Estimates, from a fitted model

# ML-estimated bulk modulus [GPa]; ML-estimated formation enthalpy per atom [eV/atom]; ML-estimated melting point T_m [K]
MgRhO3, 178 -1.76 1570
In0.01Pt0.99, 287 0.01 1962
Ta0.99V0.01, 196 -0.03 3159
K2TbS3, 36.1 -1.83 1458
Mg2Mn(SO4)2, 67 -2.24 1210
Tl1.89Cd0.11Mn2O7, 203 -1.46 1431
HfNb3Ni2Br9O7, 26.2 -1.80 1041
Fe0.6912Co0.0768Ni0.192Cr0.04, 144 -0.03 1509
GdO, 150 -3.13 2836
NaTlS2, 28.2 -0.69 858
Ti4AlP3, 148 -1.16 2071
Li2Mg(CO3)2, 70 -2.18 1031
FeCl2MoO5, 24.8 -1.42 693
Ba2SrTl2(CuO4)2 [I4/mmm], 107 -1.75 1495
TlNi0.95Zn0.05O3 [P21/c], 166 -0.98 1222
Al2SiHgSe6, 40.4 -0.77 1179
Mo3Co, 265 0.00 1964
IrNi4, 221 -0.01 1681
Al0.8Co6.0672Fe0.2528W0.88, 216 -0.11 1563
SiOs3, 337 -0.10 2315
Yb6Dy2Pt2Br2O15, 127 -2.91 1987
GaCr4Si8, 164 -0.26 1541
Sc1.6In0.4SeO2, 115 -2.92 1921
RbFe4Sb12, 83 -0.13 1080
MoGa12, 72 -0.11 654
SrHo2GaGe3, 70 -0.77 1566
Ho2Sn4N6Ge [P21/c], 83 -0.57 1405
SnCO4, 75 -1.70 1246
Rb2CuF4, 35.2 -2.57 925
CoOs6Sb3, 235 0.12 1759
YGe12Os4, 149 -0.23 1502
Al0.98Ga0.02 [Fm-3m], 76 -0.05 886